Machine-learning estimates, not calculations

Crystal	Functional	Remark	Result
CaZn2As2(0001)/ZrS3(001)	ML-estimated r²SCAN+rVV10	-	work of separation per unit area 0.43 J m-2
K3OI(110)/InF3(01-12)	ML-estimated r²SCAN+rVV10	-	work of separation per unit area 0.56 J m-2
PtCoO2(0001)/Ta2C(10-10)	ML-estimated r²SCAN+rVV10	-	work of separation per unit area 7.84 J m-2
PrCuS2(001)/TbVO4(100)	ML-estimated r²SCAN+rVV10	-	work of separation per unit area 0.89 J m-2
HfIr3(100)/TaS2(0001)	ML-estimated r²SCAN+rVV10	-	work of separation per unit area 2.8 J m-2
SrGa4(112)/PdS(001)	ML-estimated r²SCAN+rVV10	this method failed a lab check: work of separation	work of separation per unit area 2.15 J m-2
NiSi(001)/Mo(100)	ML-estimated r²SCAN+rVV10	-	work of separation per unit area 4.75 J m-2
interface between Al(111) and TiSi(001)	ML-estimated r²SCAN+rVV10	this method has passed no lab check, and failed one on pairs that react	interface separation energy 2.3 J m-2
FePt(101)/CaAl4O7(100)	ML-estimated r²SCAN+rVV10	this method failed a lab check: work of separation	work of separation per unit area 0.8 J m-2
GdSb(100)/LiGa(110)	ML-estimated r²SCAN+rVV10	-	work of separation per unit area 1.27 J m-2
La(111) on SrF2(110) (fluorite structure)	ML-estimated r²SCAN+rVV10	this method failed a lab check: a work of adhesion's change between two substrates	interface separation energy 0.9 J m-2
P63/m Nb3Se4(11-20) on P-3m1 Co2AlSi2(0001)	ML-estimated r²SCAN+rVV10	-	work of separation per unit area 0.79 J m-2
Ti6Ge5(010)/Ge(100)	ML-estimated r²SCAN+rVV10	this method failed a lab check: work of separation	work of separation per unit area 2.1 J m-2
LaGa2(0001)/MoC(11-20)	ML-estimated r²SCAN+rVV10	-	work of separation per unit area 2.77 J m-2
Hf3Al3C5(0001)/Ag3AsSe3(11-20)	ML-estimated r²SCAN+rVV10	this method failed a lab check: work of separation	work of separation per unit area 1.9 J m-2
RuO2(101)/RbF(100)	ML-estimated r²SCAN+rVV10	this method failed a lab check: work of separation	work of separation per unit area 0.51 J m-2
Fm-3m Al(110) on F-43m ScAuSn(110)	ML-estimated r²SCAN+rVV10	this method failed a lab check: work of separation	work of separation per unit area 1.95 J m-2
YP(100)/Ti(0001)	ML-estimated r²SCAN+rVV10	-	work of separation per unit area 2.5 J m-2
P4/mbm Hf3Si2(100) on I4/mmm Pt2Si(101)	ML-estimated r²SCAN+rVV10	-	work of separation per unit area 3.79 J m-2
interface between Cd(0001) and Al-terminated V2AlC(0001)	ML-estimated r²SCAN+rVV10	this method has passed no lab check, and failed one on pairs that react	interface separation energy 1.42 J m-2
Al(100)/K2Pt(110)	ML-estimated r²SCAN+rVV10	this method failed a lab check: work of separation	work of separation per unit area 1.76 J m-2
Im-3m Cs(100) on I41/amd WB(001)	ML-estimated r²SCAN+rVV10	-	work of separation per unit area 0.89 J m-2
interface between Mo(110) and OsO2(110)	ML-estimated r²SCAN+rVV10	this method has passed no lab check, and failed one on pairs that react	interface separation energy 3.95 J m-2
HoTe(100)/GaO2H(100)	ML-estimated r²SCAN+rVV10	this method failed a lab check: work of separation	work of separation per unit area 0.74 J m-2
Ta(110)/BeO(11-20)	ML-estimated r²SCAN+rVV10	this method failed a lab check: work of separation	work of separation per unit area 1.31 J m-2
ZrIr3(111)/TaN(10-10) [P-6m2]	ML-estimated r²SCAN+rVV10	-	work of separation per unit area 2.93 J m-2
KDyS2(10-14)/GaSb(110)	ML-estimated r²SCAN+rVV10	-	work of separation per unit area 0.43 J m-2
Cu2GeTe3(010)/Cr(100)	ML-estimated r²SCAN+rVV10	-	work of separation per unit area 1.8 J m-2
FePt(101)/LaCd(100)	ML-estimated r²SCAN+rVV10	-	work of separation per unit area 3.33 J m-2
Al(100)/Mo3Te4(10-11)	ML-estimated r²SCAN+rVV10	-	work of separation per unit area 0.9 J m-2
Pm-3m ScPt3(110) on I4/mcm TiSb2(101)	ML-estimated r²SCAN+rVV10	-	work of separation per unit area 3.25 J m-2
Pnnm NiSb2(010) on P63/mmc YSF(0001)	ML-estimated r²SCAN+rVV10	this method failed a lab check: work of separation	work of separation per unit area 0.33 J m-2